A: Nd1.76Ca0.24CuO4 has an ML-estimated stiffness coefficient C44 of 54 GPa.